Estimates from a network trained on simulations for known or invented materials (not first-principles results):

Compound	Symmetry	Method	Remark	Result
melt-quenched amorphous Ga2O3-Sc2O3-TiO2 (21 mol% Sc2O3 and 9.5 mol% TiO2, balance Ga2O3)	-	ML-r2SCAN meta-GGA	a learned potential made the glass	predicted Eg (with band tails) 3.4 eV
trigonal Zr2CuAuIr2	P3m1	ML-HSE06 hybrid DFT	-	predicted band-gap energy 0.0 eV